# Machine-learning estimates for real and hypothetical materials (not calculations)

## Nb21Th2B20 [I4/mmm]
ML-r²SCAN results
Young's modulus: 402 GPa

## SSe2Tb2 [Cmcm, No. 63]
ML-r²SCAN results
ν of the strongest IR band: 191 cm^-1

## N2P2ScTa [Cm, No. 8]
ML-r²SCAN results
net spin moment: 0.000 μ_B/atom

## C12H26Br2N2O2 [P-1, No. 2]
ML-r2SCAN+rVV10 results
bulk modulus: 12 GPa